{"formula": "NaCa8SbP2Cl14", "sg": "P2/m", "case": "evaluated at temperature T = 300 K", "xc": "ML-r2SCAN+rVV10", "κL (isotopically pure) [W/m·K]": 1.41}
{"formula": "monoclinic Y2MoO6", "xc": "ML-PBEsol+U", "remark": "without LO-TO splitting", "maximum zone-center phonon frequency (no LO-TO splitting) [1/cm]": 871}